Machine-learning estimates, not calculations

- alpha-quartz silica in P3221, defect pair of a magnesium-on-silicon substitution and sodium in an interstitial position (Mg_Si–Na_i): ML-predicted HSE06 (remark: shallow levels aren't counted) transition level above valence band (+1/0) 1.46 eV
- GaN (gallium nitride), defect pair of a chlorine-on-nitrogen substitution and a manganese-on-gallium substitution (ClN–MnGa): ML-predicted HSE06 (remark: shallow levels aren't counted) transition level above valence band (+2/+1) 0.7 eV
- Si (silicon), defect pair of gold on a lattice site and gold on a lattice site (AuSi–AuSi): ML-estimated HSE06 (remark: shallow levels aren't counted) transition level above valence band (0/-1) 0.67 eV
- anatase titanium dioxide, defect pair of a strontium-on-titanium substitution and hydrogen in an interstitial position (Sr_Ti–H_i): ML-predicted HSE06 (remark: shallow levels aren't counted) transition level above valence band (+2/+1) 0.78 eV